Predictions of a model fitted to DFT for real and hypothetical materials:

* ML gallium selenide in contact with iridium(110): ML-r2SCAN+rVV10 unrelaxed work of separation 1.27 J/m²
* ML WSi$_2$N$_4$ in contact with iron(110): ML-r2SCAN+rVV10 unrelaxed work of separation 0.44 J/m²
* ML arsenene in contact with gold(100): ML-r2SCAN+rVV10 unrelaxed work of separation 0.96 J/m²
* ML tungsten diselenide in contact with iron(100): ML-r2SCAN+rVV10 unrelaxed work of separation 0.95 J/m²
* ML WSi$_2$N$_4$ in contact with niobium carbide (100): ML-r2SCAN+rVV10 unrelaxed work of separation 0.43 J/m²
* ML indium monoselenide in contact with vanadium(110): ML-r2SCAN+rVV10 unrelaxed work of separation 4.69 J/m²
* ML zirconium nitride chloride in contact with HfSiS: ML-r2SCAN+rVV10 unrelaxed work of separation 0.24 J/m²
* ML α-In$_2$Se$_3$ (tetrahedral indium down) in contact with hafnium(0001): ML-r2SCAN+rVV10 unrelaxed work of separation 5.55 J/m²
* ML bismuth oxychloride in contact with copper(111): ML-r2SCAN+rVV10 unrelaxed work of separation 0.41 J/m²
* ML hafnium disulfide in contact with lead(111): ML-r2SCAN+rVV10 unrelaxed work of separation 0.48 J/m²
* ML titanium trisulfide in contact with vanadium diselenide: ML-r2SCAN+rVV10 unrelaxed work of separation 0.31 J/m²
* ML hafnium diselenide in contact with aluminum(110): ML-r2SCAN+rVV10 unrelaxed work of separation 0.64 J/m²
* monolayer SnSe2 on ZrN(100): ML-r2SCAN+rVV10 unrelaxed work of separation 2.42 J/m²
* ML lead iodide in contact with iridium(111): ML-r2SCAN+rVV10 unrelaxed work of separation 0.45 J/m²
* ML hafnium diselenide in contact with tin(101): ML-r2SCAN+rVV10 unrelaxed work of separation 0.39 J/m²
* ML phosphorene in contact with iridium(111): ML-r2SCAN+rVV10 unrelaxed work of separation 3.42 J/m²
* monolayer GaS on AuIn2(111): ML-r2SCAN+rVV10 unrelaxed work of separation 0.28 J/m²
* monolayer arsenene on Nb(110): ML-r2SCAN+rVV10 unrelaxed work of separation 2.81 J/m²
* monolayer PtS2 on AuAl2(111): ML-r2SCAN+rVV10 unrelaxed work of separation 1.14 J/m²
* ML molybdenum diselenide in contact with HfSiS: ML-r2SCAN+rVV10 unrelaxed work of separation 0.30 J/m²
* ML zirconium nitride chloride in contact with silver(110): ML-r2SCAN+rVV10 unrelaxed work of separation 0.47 J/m²
* ML tin diselenide in contact with vanadium nitride (100): ML-r2SCAN+rVV10 unrelaxed work of separation 0.88 J/m²
* ML palladium diselenide in contact with indium(001): ML-r2SCAN+rVV10 unrelaxed work of separation 0.68 J/m²
* ML arsenene in contact with zirconium nitride (100): ML-r2SCAN+rVV10 unrelaxed work of separation 1.34 J/m²
* monolayer SnS2 on Co(10-10): ML-r2SCAN+rVV10 unrelaxed work of separation 5.77 J/m²
* ML zirconium diselenide in contact with titanium carbide (100): ML-r2SCAN+rVV10 unrelaxed work of separation 0.54 J/m²
* ML MoSSe (Se side down) in contact with vanadium nitride (100): ML-r2SCAN+rVV10 unrelaxed work of separation 0.57 J/m²
* ML tin monoxide in contact with molybdenum disilicide (110): ML-r2SCAN+rVV10 unrelaxed work of separation 1.30 J/m²
* ML α-In$_2$Se$_3$ (octahedral indium down) in contact with iron(110): ML-r2SCAN+rVV10 unrelaxed work of separation 3.93 J/m²
* ML platinum diselenide in contact with cadmium(10$\bar{1}$0): ML-r2SCAN+rVV10 unrelaxed work of separation 0.50 J/m²
* ML hafnium diselenide in contact with chromium(110): ML-r2SCAN+rVV10 unrelaxed work of separation 1.88 J/m²
* ML gallium telluride in contact with ruthenium(11$\bar{2}$0): ML-r2SCAN+rVV10 unrelaxed work of separation 2.28 J/m²